* Cr2Ni6Ir [Fmmm]: ML-r2SCAN heat of formation 0.00 eV/atom
* rhombohedral MnRb2K2Cl6 [R-3m]: ML-r2SCAN+U+rVV10 (remark: without LO-TO splitting) highest-frequency Γ mode without LO–TO splitting 235 1/cm